These calculated values have been blurred a little, so none is exact

When a F–Sc defect pair (F_i–Sc_Hf) in monoclinic hafnium oxide (P2_1/c, #14) is calculated with approximate HSE06 hybrid DFT (remark: Sc_Hf–F_i can rearrange into a lower defect; F_i can rearrange into a lower defect), the binding energy (positive means attraction) for Sc_Hf^- + F_i^- → (Sc_Hf–F_i)^2- is 0.26 eV.
We ran approximate HSE06 hybrid DFT on Cl on O's site next to Zr on Al's site in alpha-Al2O3 (R-3c) (remark: Cl_O–Zr_Al(-1) has rearranged away from the named sites; the host may rearrange around Cl_O–Zr_Al(-1)) and found that its binding energy (positive means attraction) for Cl_O^+ + Zr_Al^- + e⁻ → (Cl_O–Zr_Al)^- is 1.66 eV.
When a W–N defect pair (W_In–N_O) in IGZO (P2/m, #10) (an ordered alloy) is calculated with approximate HSE06 hybrid DFT (remark: N_O–W_In(+7) has rearranged away from the named sites; N_O–W_In(+7) may not be converged; N_O–W_In(+5) is lower with its parts further apart; the host may rearrange around N_O–W_In(+5); N_O–W_In(+5) may not be converged), the (7+/5+) transition level above the valence band is 0.14 eV.
We ran approximate HSE06 hybrid DFT on S on O's site next to a vacancy of O in alpha-quartz SiO2 (P3221) and found that its binding energy (positive means attraction) for S_O^0 + V_O^- → (S_O–V_O)^- is 0.82 eV.
We ran approximate HSE06 hybrid DFT on a Li–C defect pair (Li_i–C_O) in beta-gallium oxide and found that its binding energy (positive means attraction) for Fermi level at the conduction band minimum is 0.95 eV.
We ran approximate HSE06 hybrid DFT on a F–F defect pair (F_i–F_i) in α-calcium fluoride (remark: the host may rearrange around F_i(+1)) and found that its binding energy (positive means attraction) for F_i^0 + F_i^+ → (F_i–F_i)^+ is 0.55 eV.
When a vacancy–P defect pair (V_Ga–P_N) in wurtzite gallium nitride (P6_3mc, #186) is calculated with approximate HSE06 hybrid DFT (remark: P_N–v_Ga(0) can rearrange into a lower defect; P_N–v_Ga can rearrange into a lower defect), the binding energy (positive means attraction) for neutral defects is 2.37 eV.
We ran approximate HSE06 hybrid DFT on a Si monovacancy in zincblende silicon carbide (remark: v_Si(+1) can rearrange into a lower defect; v_Si can rearrange into a lower defect) and found that its (+/0) donor level above the valence band is 0.72 eV.